Surrogate-model predictions

| Crystal | Functional | Remark | Ideal work of separation [J/m^2] |
|---|---|---|---|
| monoclinic ScTaO₄(110) with an orthorhombic Pd₃S(110) overlayer | ML-predicted r2SCAN+rVV10 | this method failed a lab check: work of separation | 0.93 |